None of the values below was calculated or measured; each is a machine-learned estimate of what the named method would yield. Some random noise has been added.

We report the ML-HSE06 defect binding energy (pair and separate parts all uncharged, positive means bound) for the nearest-neighbour configuration of one Sc atom in place of a host In atom and Ag at an interstitial site in zinc-blende InP as 0.30 eV.
If ML-HSE06 is used for the Hf_Cu substitutional defect and the Mo interstitial side by side in Cu2O (Pn-3m), the resulting binding energy (energy released when two neutral defects form a neutral pair) is about 1.9 eV.
[ML-HSE06] The pair dissociation energy (energy needed to split the neutral pair into isolated neutral defects) for substitutional Hf on the Ga site paired with Mo substituting for Ga at nearest-neighbour distance in GaAs (F-43m) is about 0.5 eV.
Going by ML-HSE06, the pair stabilization energy (energy saved by combining two neutral defects into a neutral complex) for Ca occupying one Mo site directly beside a single Hf adatom in monolayer MoS2 should be 1.9 eV.
With exchange and correlation described by ML-HSE06, the pair binding energy for an extra Ag atom between lattice sites paired with the Br-on-O substitution at nearest-neighbour distance in In2O3 (remark: all defects neutral) is -0.7 eV.
The ML-HSE06 functional places the pairing energy (isolated neutral defects minus neutral pair, positive if bound) for a pair of adjacent defects in InGaZnO4 (P2/m) comprising P occupying one O site and a single Na interstitial at 1.57 eV.
